Machine-learning estimates, not calculations

Calculations on Si replacing Ga complexed with interstitial N in zincblende gallium arsenide with ML-predicted DFT-HSE06 (remark: shallow levels aren't counted) yield a donor level (+1/0) above Ev of 0.14 eV.

Calculations on As replacing Zr complexed with interstitial F in m-zirconia with estimated DFT-HSE06 (remark: shallow levels aren't counted) yield a double donor level (+2/+1) above Ev of 0.35 eV.

Calculations on O replacing N complexed with interstitial Be in hexagonal gallium nitride with estimated DFT-HSE06 (remark: shallow levels aren't counted) yield a transition level (+3/+1) above Ev of 2.56 eV.

Calculations on Ga on the O site complexed with Sn replacing Ga in beta-gallium oxide (C2/m, No. 12) with ML-DFT-HSE06 (remark: shallow levels aren't counted) yield a transition level (+4/+2) above Ev of 2.11 eV.

With surrogate DFT-HSE06, we obtain for Al replacing Si complexed with interstitial Li in α-quartz silica (P3_221, No. 154) (remark: shallow levels aren't counted) a transition level (0/-2) above Ev of 7.54 eV.

Calculations on Na replacing Ge complexed with Na replacing Ge in rutile germanium dioxide (P4_2/mnm, No. 136) with ML-estimated DFT-HSE06 (remark: shallow levels aren't counted) yield a transition level (-2/-4) above Ev of 2.37 eV.

With ML-estimated DFT-HSE06, we obtain for Cl replacing P complexed with W replacing In in zincblende indium phosphide (remark: shallow levels aren't counted) a triple donor level (+3/+2) above Ev of 0.48 eV.

Calculations on Ni replacing La complexed with interstitial N in hexagonal lanthanum oxide (P-3m1, No. 164) with estimated DFT-HSE06 (remark: shallow levels aren't counted) yield a transition level (-3/-4) above Ev of 4.53 eV.